# Predictions of a model fitted to DFT for real and hypothetical materials (not simulated directly)

Compound; Space group; Theory; Mean linear thermal expansion at 300 K [ppm/K]
iridium silicide (Ir₃Si); I4/mcm, No. 140; ML-r2SCAN; 7.0